{"compound": "amorphous Hf78Pt16Si6 oxide", "method": "ML-r²SCAN+rVV10", "remark": "a learned potential made the glass", "average bond length [Å]": 2.09}
{"compound": "Te-Sr-Se glass (25 at.% Sr and 12 at.% Se, balance Te)", "method": "ML-r²SCAN+rVV10", "remark": "a learned potential made the glass", "average bond length [Å]": 2.83}
{"compound": "amorphous Al52Hf38Si10 oxynitride with 33% N", "method": "ML-r²SCAN+rVV10", "remark": "a learned potential made the glass", "average bond length [Å]": 1.96}
{"compound": "Hf-Se-Sb-Ge glass (27 at.% Se, 17 at.% Sb and 11 at.% Ge, balance Hf)", "method": "ML-r²SCAN+rVV10", "remark": "a learned potential made the glass", "average bond length [Å]": 2.77}
{"compound": "hafnium zirconium lanthanum oxide glass (Hf0.54Zr0.3La0.16O1.92)", "method": "ML-r²SCAN+rVV10", "remark": "a learned potential made the glass", "average bond length [Å]": 2.19}
{"compound": "silicon aluminum calcium boron oxide glass (Si0.36Al0.26Ca0.21B0.17O1.575)", "method": "ML-r²SCAN+rVV10", "remark": "a learned potential made the glass", "average bond length [Å]": 1.87}
{"compound": "amorphous P43Zn32Al18Ga7 oxide", "method": "ML-r²SCAN+rVV10", "remark": "a learned potential made the glass", "average bond length [Å]": 1.77}
{"compound": "amorphous Si50Nb25Ga16Ca9 oxide", "method": "ML-r²SCAN+rVV10", "remark": "a learned potential made the glass", "average bond length [Å]": 1.85}
{"compound": "Co-B-Ta-Si glass (19 at.% B, 14 at.% Ta and 9 at.% Si, balance Co)", "method": "ML-r²SCAN", "remark": "a learned potential made the glass", "average bond length [Å]": 2.47}
{"compound": "hafnium yttrium silicon oxide glass (Hf0.44Y0.35Si0.21O1.825)", "method": "ML-r²SCAN+rVV10", "remark": "a learned potential made the glass", "average bond length [Å]": 2.12}
{"compound": "Ni-P-W-Ta glass (13 at.% P, 7 at.% W and 6 at.% Ta, balance Ni)", "method": "ML-r²SCAN", "remark": "a learned potential made the glass", "average bond length [Å]": 2.52}
{"compound": "IGZO glass (In:Ga:Zn = 74:16:10)", "method": "ML-r²SCAN+rVV10", "remark": "a learned potential made the glass", "average bond length [Å]": 2.11}
{"compound": "Zr-Ni glass (26 at.% Ni, balance Zr)", "method": "ML-r²SCAN", "remark": "a learned potential made the glass", "average bond length [Å]": 3.05}
{"compound": "Se-Si-As-S glass (27 at.% Si, 17 at.% As and 16 at.% S, balance Se)", "method": "ML-r²SCAN+rVV10", "remark": "a learned potential made the glass", "average bond length [Å]": 2.30}
{"compound": "B-Zn-O glass (cation ratio B:Zn = 79:21)", "method": "ML-r²SCAN+rVV10", "remark": "a learned potential made the glass", "average bond length [Å]": 1.56}
{"compound": "amorphous Si55Y41B4 oxynitride with 35% N", "method": "ML-r²SCAN+rVV10", "remark": "a learned potential made the glass", "average bond length [Å]": 2.03}
{"compound": "Zr33.4La2.5O51.3N12.8 glass", "method": "ML-r²SCAN+rVV10", "remark": "a learned potential made the glass", "average bond length [Å]": 2.18}
{"compound": "Ti-Ni-Pb glass (35 at.% Ni and 15 at.% Pb, balance Ti)", "method": "ML-r²SCAN", "remark": "a learned potential made the glass", "average bond length [Å]": 2.78}
{"compound": "Se-Zr glass (14 at.% Zr, balance Se)", "method": "ML-r²SCAN+rVV10", "remark": "a learned potential made the glass", "average bond length [Å]": 2.45}
{"compound": "amorphous Ti55N22Zn23", "method": "ML-r²SCAN", "remark": "a learned potential made the glass", "average bond length [Å]": 2.67}
{"compound": "aluminum hafnium magnesium yttrium oxide glass (Al0.47Hf0.21Mg0.21Y0.11O1.5)", "method": "ML-r²SCAN+rVV10", "remark": "a learned potential made the glass", "average bond length [Å]": 1.99}
{"compound": "titanium zirconium lanthanum oxide glass (Ti0.5Zr0.39La0.11O1.945)", "method": "ML-r²SCAN+rVV10", "remark": "a learned potential made the glass", "average bond length [Å]": 2.10}
{"compound": "amorphous Ti58Sr17Al14Zr11 oxide", "method": "ML-r²SCAN+rVV10", "remark": "a learned potential made the glass", "average bond length [Å]": 2.10}
{"compound": "amorphous Co78B15Ga7", "method": "ML-r²SCAN", "remark": "a learned potential made the glass", "average bond length [Å]": 2.44}